Task: estimate the ML-r²SCAN result for monoclinic Au1 F2 In1 Pt6 [No. 9].
Answer: bulk modulus 162 GPa